Machine-learning estimates, not calculations

ML-predicted r²SCAN+rVV10 gives the orthorhombic iron diselenide (010)/trigonal aluminum phosphate (10-10) interface a W_sep of 0.7 J m⁻².
ML-predicted r²SCAN+rVV10 predicts that the tetragonal thorium silicate (110)/orthorhombic AlGaN2(110) [wurtzite (10-10)] interface has a W_sep of 1.3 J m⁻².
ML-predicted r²SCAN+rVV10 predicts that Ir(001) on AlF3(11−20) (rhombohedral trifluoride structure) (remark: this method failed a lab check: a work of adhesion's change between two substrates) has a W_sep of 0.3 J m⁻².
ML-predicted r²SCAN+rVV10 gives P63/mmc InGaO3(10-12) on I41/a BaAu2O4(100) a W_sep of 1.6 J m⁻².
ML-predicted r²SCAN+rVV10 predicts that the cubic titanium nitride (100)/cubic titanium cobalt antimonide (100) interface (remark: this method failed a lab check: work of separation) has a W_sep of 2.1 J m⁻².
ML-predicted r²SCAN+rVV10 predicts that the cubic indium antimonide (110)/tetragonal AlInP2(112) [zincblende (110)] interface has a W_sep of 0.7 J m⁻².
ML-predicted r²SCAN+rVV10 gives the orthorhombic trinickel boride (010)/rhombohedral Ba3As2O8(0001) interface (remark: this method failed a lab check: work of separation) a W_sep of 1 J m⁻².
ML-predicted r²SCAN+rVV10 predicts that the tetragonal Ta3B2(100)/tetragonal dizirconium silicide (101) interface has a W_sep of 3.9 J m⁻².
ML-predicted r²SCAN+rVV10 predicts that the orthorhombic Ta5B6(010)/monoclinic lanthanum oxyorthosilicate (100) interface (remark: this method failed a lab check: work of separation) has a W_sep of 1.3 J m⁻².
ML-predicted r²SCAN+rVV10 gives the cubic LuMg(100)/cubic cobalt disilicide (111) interface a W_sep of 3.7 J m⁻².
ML-predicted r²SCAN+rVV10 predicts that the monoclinic Ga4GeO8(20-1)/cubic cadmium telluride (111)B interface has a W_sep of 0.4 J m⁻².
ML-predicted r²SCAN+rVV10 gives the hexagonal rhodium monotelluride (10-10)/cubic LaZn(100) interface a W_sep of 2.4 J m⁻².
ML-predicted r²SCAN+rVV10 predicts that R-3m KPrO2(10-14) on P-3m1 ZrS2(0001) has a W_sep of 0.7 J m⁻².
ML-predicted r²SCAN+rVV10 gives the cubic protactinium nitride (100)/hexagonal nickel arsenide (10-11) interface a W_sep of 2.9 J m⁻².
ML-predicted r²SCAN+rVV10 predicts that the cubic trinickel silicide (111)/hexagonal LaZn5(0001) interface has a W_sep of 3.1 J m⁻².
ML-predicted r²SCAN+rVV10 gives the scandium(0001)–rock salt-structured potassium chloride (110) interface (remark: this method failed a lab check: a work of adhesion's change between two substrates) a W_sep of 0.7 J m⁻².
ML-predicted r²SCAN+rVV10 predicts that the hexagonal manganese arsenide (10-10)/cubic silver oxide (110) interface (remark: this method failed a lab check: work of separation) has a W_sep of 1.7 J m⁻².
ML-predicted r²SCAN+rVV10 predicts that the tetragonal copper indium diselenide (101)/hexagonal cadmium bromide (0001) interface has a W_sep of 0.1 J m⁻².
ML-predicted r²SCAN+rVV10 predicts that the hexagonal vanadium aluminum carbide (0001)/tetragonal Mn3Ga(001) interface has a W_sep of 4.4 J m⁻².
ML-predicted r²SCAN+rVV10 predicts that the cubic tantalum carbide (100)/hexagonal LaZn5(10-10) interface has a W_sep of 1.8 J m⁻².
ML-predicted r²SCAN+rVV10 gives the orthorhombic SrSn(010)/cubic LuMg(111) interface a W_sep of 1.2 J m⁻².
ML-predicted r²SCAN+rVV10 predicts that the hexagonal palladium monotelluride (10-11)/orthorhombic ditungsten carbide (010) interface has a W_sep of 2.8 J m⁻².
ML-predicted r²SCAN+rVV10 predicts that the cubic iridium(111)/rhombohedral zirconium dichloride (0001) interface (remark: this method failed a lab check: work of separation) has a W_sep of 0.4 J m⁻².
ML-predicted r²SCAN+rVV10 gives the hexagonal ruthenium(0001)/rhombohedral gallium oxide (0001) interface (remark: this method failed a lab check: work of separation) a W_sep of 1.6 J m⁻².
ML-predicted r²SCAN+rVV10 gives Pm-3m FeNi3(111) on P-3m1 CaMg2As2(0001) (remark: this method failed a lab check: work of separation) a W_sep of 1.6 J m⁻².
ML-predicted r²SCAN+rVV10 predicts that P-4m2 CdZnTe2(100) [zincblende (110)] on P-4m2 HgCdTe2(100) [zincblende (110)] has a W_sep of 0.8 J m⁻².
ML-predicted r²SCAN+rVV10 predicts that F-43m ZnTe(100) on P63/mmc YCuO2(11-22) has a W_sep of 0.9 J m⁻².
ML-predicted r²SCAN+rVV10 gives the orthorhombic platinum silicide (011)/hexagonal molybdenum phosphide (10-11) interface a W_sep of 2.8 J m⁻².
ML-predicted r²SCAN+rVV10 predicts that the hexagonal niobium nitride (10-12)/tetragonal diplatinum silicide (101) interface has a W_sep of 3.7 J m⁻².
ML-predicted r²SCAN+rVV10 predicts that the cubic LuMg(111)/trigonal titanium ditelluride (0001) interface has a W_sep of 1.7 J m⁻².
ML-predicted r²SCAN+rVV10 predicts that the cubic trimolybdenum silicide (100)/cubic lead(100) interface has a W_sep of 2.4 J m⁻².
ML-predicted r²SCAN+rVV10 gives the aluminum(111)–rock salt-structured titanium nitride (001) interface (remark: this method has passed no lab check, and failed one on pairs that react) a W_sep of 1.3 J m⁻².